Surrogate-model predictions

Task: estimate the surrogate r²SCAN+rVV10 result for a film of rhombohedral Bi(0001) on CsCl-type HoHg(111).
Answer: work of interfacial separation 1.8 J/m2

Q: What does surrogate r²SCAN+rVV10 give for R-3c LaCuO3(11-20) on P63/mmc Ti2GaN(0001)?
A: The work of interfacial separation is 7.46 J/m2.

Q: What does surrogate r²SCAN+rVV10 give for a film of trigonal Si₃N₄(101̄0) on cubic ScF₃(110)?
A: The work of interfacial separation is 2.32 J/m2.

Task: estimate the surrogate r²SCAN+rVV10 result for a film of orthorhombic BaAg₂(011) on orthorhombic RuB₂(100).
Answer: work of interfacial separation 1.95 J/m2

Q: What does surrogate r²SCAN+rVV10 give for a film of hexagonal WC(101̄1) on tetragonal Sn(100)?
A: The work of interfacial separation is 2.63 J/m2.

Q: What does surrogate r²SCAN+rVV10 give for a film of orthorhombic Y₃GaO₆(110) on tetragonal Bi₂O₂Te(112)?
A: The work of interfacial separation is 1.12 J/m2.

Q: What does surrogate r²SCAN+rVV10 give for a film of pyrite-type PdSb₂(111) on hexagonal Mo₂GaC(0001)?
A: The work of interfacial separation is 3.22 J/m2.

Q: What does surrogate r²SCAN+rVV10 give for a film of tetragonal W₅Si₃(101) on trirutile Bi₂MgO₆(101) (remark: this method failed a lab check: work of separation)?
A: The work of interfacial separation is 5.18 J/m2.